Within ML-r2SCAN and HSE06, Y3MnAlS7 (P63) is found to have an electronic contribution to the dielectric constant of 6.18.
Zn$_3$MnS$_4$ (No. 115) was studied in ML-r2SCAN meta-GGA, where its electronic contribution to the dielectric constant equals 5.49.
K$_2$MgSiO$_4$ (No. 164) was studied in ML-HSE06 hybrid DFT, where its electronic contribution to the dielectric constant equals 2.61.
Within ML-r2SCAN meta-GGA, Sr8MgHg7S16 (P-1) is found to have a high-frequency dielectric constant ε$_∞$ (r2SCAN) of 5.07.
Within ML-r2SCAN meta-GGA, MgP$_2$ (No. 98) is found to have an electronic contribution to the dielectric constant of 7.39.
KLaPo2 (R-3m) was studied in ML-r2SCAN and r2SCAN+rVV10, where its electronic contribution to the dielectric constant equals 6.59.
Within ML-r2SCAN meta-GGA, InCuSnBiTe$_2$Se$_2$ (No. 2) is found to have a high-frequency dielectric constant ε$_∞$ (r2SCAN) of 16.8.
Within ML-HSE06 hybrid DFT, FrLiCdO2 (C2/m, No. 12) is found to have an electronic contribution to the dielectric constant of 3.69.
MgBi$_2$Te$_4$ (No. 166) was studied in ML-r2SCAN meta-GGA, where its high-frequency dielectric constant ε$_∞$ (r2SCAN) equals 15.9.
LaBe2Ga4SbO12 (P-1) was studied in ML-r2SCAN meta-GGA, where its high-frequency dielectric constant ε$_∞$ (r2SCAN) equals 3.74.
Within ML-r2SCAN meta-GGA, ordered ZnTe$_{0.5}$S$_{0.5}$ (No. 122) is found to have a high-frequency dielectric constant ε$_∞$ (r2SCAN) of 6.72.
Within ML-r2SCAN meta-GGA, Mg2In2O5 (P-3m1) is found to have a high-frequency dielectric constant ε$_∞$ (r2SCAN) of 3.74.
Zr$_6$Pb$_9$Se$_{14}$S$_7$ (No. 36) was studied in ML-HSE06, on the structure from r2SCAN+rVV10, where its HSE06 electronic dielectric constant equals 9.9.
Within ML-r2SCANh, double perovskite Sr$_2$CaIrO$_6$ is found to have an electronic contribution to the dielectric constant of 4.92.
Within ML-r2SCAN and r2SCAN+rVV10, Cd$_2$ZnS$_2$Se (No. 36) is found to have an electronic contribution to the dielectric constant of 5.73.
Within ML-r2SCAN and r2SCAN+rVV10, BeZnSe$_2$ (No. 8) is found to have an electronic contribution to the dielectric constant of 5.98.